About these data: all values are estimated by a machine-learned model of the named method and are neither calculated nor measured. Some random noise has been added.

If you need the pairing energy (neutral defects, energy released on pairing) for a defect pair of a substitutional boron impurity at the titanium site and a niobium interstitial defect in anatase TiO2 (I41/amd), ML-HSE06 hybrid DFT gives about 4.8 eV.
System: a vacancy of Zn next to interstitial Pd in zinc-blende ZnS (F-43m); functional: ML-HSE06 hybrid DFT; binding energy Eb (neutral defects, isolated defects minus complex): 4.6 eV.
For the bulk-to-interface transfer energy (dopant energy at the best interface site minus that in the semiconductor) of a substitutional Te atom at the buried interface of Hf₃Ge₂-covered Si(100) (remark: an idealized interface), ML-r2SCAN meta-GGA yields about -2.0 eV.
The dopant segregation energy obtained with ML-r2SCAN meta-GGA for an interstitial Zn atom at the plane of contact between Sc and SiGe(110) (remark: an idealized interface) is about -2.4 eV.
Q: What is the ML-r2SCAN+rVV10 relaxed work of separation (cost per unit area of detaching the film, with the impurity on the more favourable face) for the Sb(0001)/SrF₂(111) interface after the addition of S at 1 monolayer coverage (remark: this method failed a lab check: a work of adhesion's change between two substrates)? A: 0.2 J/m².
Property: binding energy Eb (positive if bound) for neutral pair from neutral constituents; system: a vacancy of In next to Nb on Zn's site in InGaZnO4 (P2/m, an ordered alloy); ML-HSE06 hybrid DFT value: about 5.1 eV.
If ML-r2SCAN+rVV10 is used for Sb(0001)/C-terminated W₂C(110) with C at a dose of 9.2e14 cm^-2 between film and substrate (remark: this method has passed no lab check, and failed one on pairs that react), the resulting work of adhesion (energy per area to part the interface into relaxed surfaces, leaving the impurity where the energy is lower) is about 0.42 J/m².
System: a layer of Mo(110) on a substrate of TiN(110) with 4.6 atoms/nm² of O sandwiched between them (remark: this method has passed no lab check, and failed one on pairs that react); functional: ML-r2SCAN+rVV10; relaxed separation energy per unit area: about 2.1 J/m².
Checked the ML-HSE06 hybrid DFT binding energy Eb for neutral defects (positive = bound) for a pair made of a vacant As site and a Ge substitutional on Al (Va_As–Ge_Al) in B3 aluminum arsenide and got 1.0 eV.
